Neural-network predictions for real and hypothetical materials (not simulated directly):

When In2O3 (11−20) (corundum structure) with a Mo (110) overlayer is calculated with ML-r²SCAN+rVV10 with HSE06 band edges, the n-type Schottky barrier is -0.74 eV.
When bilayer TaSe3 is calculated with ML-r²SCAN+rVV10 (remark: this method failed a lab check), the work of adhesion (Wad) is 0.381 J/m2.
We ran an ML model of a dielectric-dependent hybrid+SOC on the junction between KTaxNb1−xO3 (x = 0.25) and Ba0.5Sr0.5Sn0.75Ge0.25O3, (001) orientation, at the in-plane lattice constant of SrHfO3 (remark: this method failed a lab check) and found that its electron barrier from KTa0.25Nb0.75O3 into Ba0.5Sr0.5Sn0.75Ge0.25O3 is -0.30 eV.
We ran ML-r2SCAN on a stack with a mixed oxide of rubidium (50%) and strontium (50%) between amorphous SiO2 and amorphous HfO2 at a coverage of 10.9×10¹⁴ cations/cm² (remark: a learned potential made the glass; this method failed a lab check; the HfO2 is largely crystalline) and found that its ΔVT is -1.766 V.